Machine-learning estimates, not calculations

Compound, Space group, Case, Method, Result
m-ZrO2, -, F_i–Cd_Zr, ML-estimated HSE, binding energy (positive if they attract) (Cd_Zr(-1) + F_i(0) → Cd_Zr–F_i(-1)) 1.35 eV
wurtzite GaN, P6_3mc, H_i–Ga_i, ML-HSE, binding energy (positive if they attract) (Ga_i(+1) + H_i(+1) → Ga_i–H_i(+2)) 1.2 eV